# Approximate values from a learned model for known or invented materials

- α-chromium, Te at infinite dilution: ML-r2SCAN solution enthalpy referenced to the pure solute element 2.24 eV
- (001)-oriented monoclinic MgSc3Cu5W5 surface (P2/m, #10): ML-r²SCAN+rVV10 work function 3.55 eV